## amorphous Y62Co38 oxide
ML-r²SCAN+rVV10 results
remark: a learned potential made the glass
density ρ: 5.34 g/cm3

## amorphous Si-P-O-N (cation ratio Si:P = 79:21, N/(N+O) = 0.58)
ML-r²SCAN+rVV10 results
remark: a learned potential made the glass
density ρ: 2.83 g/cm3

## amorphous Co–Si–B (6 at.% Co, 78 at.% Si and 16 at.% B)
ML-DFT (r2SCAN) results
remark: a learned potential made the glass
density ρ: 3.99 g/cm3

## amorphous Cu63Hf37 oxide
ML-r²SCAN+rVV10 results
remark: a learned potential made the glass
density ρ: 7.62 g/cm3

## amorphous Te₀.₅La₀.₄₄Ge₀.₀₆Ox
ML-r²SCAN+rVV10 results
remark: a learned potential made the glass
density ρ: 5.67 g/cm3

## amorphous Al₀.₅₈Ta₀.₄₂Ox
ML-r²SCAN+rVV10 results
remark: a learned potential made the glass
density ρ: 5.67 g/cm3

## amorphous Si90Co10 oxynitride with 70% N
ML-r²SCAN+rVV10 results
remark: a learned potential made the glass
density ρ: 3.10 g/cm3

## amorphous Sr42Al28Hf18Sc12 oxide
ML-r²SCAN+rVV10 results
remark: a learned potential made the glass
density ρ: 4.95 g/cm3